# Learned estimates of DFT results (not first-principles results)

compound, symmetry, system, functional, remark, result
"amorphous Zr–In–Sn–O (17.1 at.% Zr, 9.1 at.% In, 8.7 at.% Sn and 65.2 at.% O)", -, -, ML-DFT-r2SCAN, a learned potential made the glass, ε(0) 18.8
amorphous ZrO2 with a crystalline BaZrN2 overlayer, -, -, ML-DFT-r2SCAN, a learned potential made the glass; this method failed a lab check, effective workfunction Φ_eff 3.65 eV
"cubic BeSe(100)/cubic CdTe(111)A stack, coincidence cell 2", -, -, ML-r2SCAN+rVV10 with HSE06 band edges, -, barrier height for holes going from BeSe to CdTe -0.49 eV
orthorhombic CoAlB, "Cmcm, orthorhombic", "neutral Co vacancy, Co-rich chemical potentials", ML-DFT-r2SCAN, -, formation energy 1.32 eV
orthorhombic AgTaWS4, "Cmcm, orthorhombic", -, ML-r2SCAN+rVV10, -, me* 0.63 m_e
amorphous Ta75Ti25 oxide, -, -, ML-r2SCAN with HSE06's shift, a learned potential made the glass; this method failed a lab check, predicted band gap energy by the Tauc method 4.39 eV
tetragonal NbMn4Ni4P4, "I4/m, tetragonal", -, ML-DFT-r2SCAN, -, K0 156 GPa
monoclinic Cu2SiSe3(010)/tetragonal Cu2ZnSnS4(100) stack, -, -, ML-r2SCAN+rVV10 with HSE06 band edges, -, barrier height for holes going from Cu2SiSe3 to Cu2ZnSnS4 0.34 eV
rhombohedral MgAl2TiN4, "R-3m, rhombohedral", -, ML-DFT-r2SCAN, -, shear modulus of elasticity 154 GPa
triclinic La3Bi3AuSeO12, "P-1, triclinic", -, ML-DFT-r2SCAN, -, me* 4.7 m_e
monoclinic Hf(PO4)F, "C2/c, monoclinic", -, ML-DFT-r2SCAN, -, predicted Eg 5.88 eV
C12H22O6Bi, P-1, -, ML-r2SCAN+rVV10, -, me* 5.5 m_e
monoclinic Ba6P2CS, "P21/c, monoclinic", -, ML-r2SCAN+rVV10, -, ΔEf -1.06 eV/atom
Ba2HgF6, I41/acd, -, ML-DFT-r2SCAN, -, shear modulus of elasticity 20.7 GPa
monoclinic Sr2BaWO6, "C2/c, monoclinic", -, ML-r2SCAN+U, -, shear modulus of elasticity 34.0 GPa
tetragonal Sc5Ir4Sn, "P4/m, tetragonal", "diffusion of interstitial Sc, path: the easiest", ML-r2SCAN on a learned potential's paths, -, migration energy 0.67 eV
Al0.1875Ga0.8125As/Al0.875Ga0.125As on GaAs(001), -, -, ML-HSE06+SOC, this method failed a lab check, barrier height for holes going from Al0.1875Ga0.8125As to Al0.875Ga0.125As 0.41 eV
trigonal TbTe2, "P-3m1, trigonal", -, ML-PBEsol+SOC, -, ρ(300 K) 52 micro-ohm cm
TaVSeS, C2/m, -, ML-DFT-r2SCAN, -, shear modulus of elasticity 64 GPa
"InSb0.0625P0.9375/CdSe0.25S0.75 heterostructure, strained to InP (001)", -, -, ML-HSE06+SOC, this method failed a lab check, barrier height for holes going from InP0.9375Sb0.0625 to CdS0.75Se0.25 0.89 eV
orthorhombic LaYPt2, "Cmmm, orthorhombic", -, ML-PBEsol+SOC, -, ρ(300 K) 20.7 micro-ohm cm
PtZrS2, Pnma, -, ML-DFT-r2SCAN, -, predicted Eg 0.13 eV
HfZr3Be3As7, I4/mmm, -, ML-DFT-PBEsol, -, K0 112 GPa
cubic TlI, "Pm-3m, cubic", -, ML-r2SCAN+rVV10, -, ΔEf -0.70 eV/atom
monoclinic CsHB2P2O9, "P21/c, monoclinic", -, ML-DFT-r2SCAN, -, "isotropic average of the lattice thermal conductivity tensor at room temperature without isotopic disorder (phonon Boltzmann equation, r2SCAN meta-GGA) 1.56 W/m·K"
Cu(110)–ML PtS2 interface, -, -, ML-r2SCAN+rVV10, -, unrelaxed work of separation W_sep 1.43 J m-2
cubic In7AlAs8, "F-43m, cubic", "(100) surface plane, from the bulk band edges", ML-r2SCAN+rVV10, -, IP 4.79 eV
orthorhombic SrRh3Si2, "Imma, orthorhombic", (101) surface plane, ML-DFT-r2SCAN, -, work function Φ 3.57 eV
tetragonal TcIrSi3, "P-4c2, tetragonal", -, ML-r2SCAN+rVV10, -, ΔEf -0.61 eV/atom
La10Cu21Ni14, R-3m, -, "ML-r2SCAN, quasi-harmonic to first order", -, r2SCAN-calculated average linear thermal expansivity at room temperature 13.8 10⁻⁶/K
hexagonal Zr6RhIn2, "P-62m, hexagonal", "neutral In vacancy, In-rich chemical potentials", ML-DFT-r2SCAN, -, formation energy 3.12 eV
monoclinic BaGeSiS4, "P21/m, monoclinic", "Al replacing Si, growth conditions giving the lowest defect formation energy", ML-r2SCAN+rVV10 with HSE06 band edges, further charges may be stable, midgap formation energy 0.33 eV